Formula  Space group  System  Method  Adsorption energy of CO by r2SCAN [eV]
Si3S4  I4, tetragonal  (110) surface  ML-r²SCAN  -0.45